Neural-network predictions for possibly hypothetical materials (not calculations):

- kesterite AgCuZnSnSe4, nitrogen-for-selenium substitution (N_Se): ML-r2SCAN+rVV10 with HSE06 band edges (remark: further charges may be stable) trap level Et − Ev (0/-1) 0.07 eV
- Sr3Tb2Si3C3N12 (C2/m), (100) surface, from the bulk band edges: ML-HSE06 (remark: 4f levels left out) ionization energy 5.09 eV
- TcOsGa2AlGe (C2), (100) surface: an ML model of the study of adsorption in HSE06 (starting from r2SCAN's structures) HSE06 adsorption energy of S -1.66 eV
- Mg2CdO2Br2 (No. 12): ML-r2SCAN electron effective mass m* 0.33 mₑ
- Ti5Sn2N3 (No. 212): ML-r2SCAN ħω_p 3.48 eV
- amorphous C45B55 at 2.315 g/cm³: ML-r2SCAN (remark: a learned potential made the glass) static relative permittivity 13.9
- monolayer MoSSe (S side down) on IrTe2: ML-r2SCAN+rVV10 unrelaxed work of separation W_sep 0.32 J/m²
- niobium hemicarbide(101) surface (No. 62): ML-r2SCAN vacuum work function 3.76 eV
- Fr3SI (P4/nmm): ML-r2SCAN G 4.04 GPa
- Mg15TaSi16O48 (Cm): ML-HSE06 estimated E_gap 2.16 eV
- NbSe2/ZrNCl monolayer junction: ML-r2SCAN+rVV10 with HSE06 band edges (remark: this method failed a lab check) electron injection barrier 1.13 eV
- GaAlSbAs (R3m), interstitial H: an ML model of the study of a defect (r2SCAN, against HSE06's band edges) (remark: further charges may be stable) ΔEf of the defect at midgap under optimal growth conditions for its formation 1.69 eV
- SrBi (P4/mmm), (101) surface: ML-r2SCAN vacuum work function 3.37 eV
- film of amorphous TaO1.52N0.65 on Si: ML-r2SCAN with hybrid band edges (remark: a learned potential made the glass; this method failed a lab check) conduction band offset of Ta1O1.52N0.65 with respect to Si 0.21 eV
- NaBaN (No. 29), temperature: 300: ML-r2SCAN+rVV10 average lattice thermal conductivity κL at 300 K without isotope scattering (Boltzmann transport equation, r2SCAN) 2.00 W/mK
- MoTc2Si (No. 146): ML-r2SCAN G 85 GPa